Neural-network predictions for real and hypothetical materials (not first-principles results).

Sr5GdYAl(BiNO2)(BiO3)5 (P1); ML-HSE06; estimated band gap: 2.57 eV
Ba2Mg2AsPF2 (P4/nmm); ML-DD-RSH-CAM with spin-orbit coupling; estimated band gap: 2.52 eV
Ti2Zn3Pb3O10 (I41/amd); ML-HSE06; estimated band gap: 3.26 eV
Na3Pd3As2 (R-3m); ML-HSE06; estimated band gap: 0.00 eV
CuHgSeBr (P2_1/m); ML-HSE06; estimated band gap: 1.77 eV
Cs2CdZnP2 (C2/m); ML-HSE06; estimated band gap: 1.49 eV
NaSb3O8 (Ibam); ML-DD-r²SCANH with spin-orbit coupling; estimated band gap: 4.11 eV
Ag2PuBr6 (P21/c); ML-HSE06; estimated band gap: 1.37 eV
BaLaAu (Imma); ML-HSE06; estimated band gap: 0.00 eV
La16Se7S16O (P63/mmc); ML-HSE06; estimated band gap: 2.48 eV
Nb4V2Te3Se6S4O8 (P-6m2); ML-HSE06; estimated band gap: 0.17 eV
Nd2GdTi3V3O15 (Pnma); ML-DD-RSH-CAM with spin-orbit coupling (remark: 4f levels left out); estimated band gap: 2.58 eV